ML estimates for materials that may not exist:

According to ML-r²SCAN+rVV10, the CuPd (110)–YF3 (010) (β-YF3 structure) interface (remark: this method failed a lab check) has a work of separation of 0.47 J/m².
At the ML-r²SCAN+rVV10 level, the Pb (111)–PtCoO2 (11−20) (delafossite structure) interface (remark: this method failed a lab check) shows a work of separation of 1.53 J/m².
According to ML-r²SCAN+rVV10, Ag(111) on NbSi2(0001) (C40 structure) (remark: this method failed a lab check) has a work of separation of 2.28 J/m².
According to ML-r²SCAN+rVV10, the Pd (111)–CoSi2 (111) (fluorite structure) interface (remark: this method failed a lab check) has a work of separation of 4.19 J/m².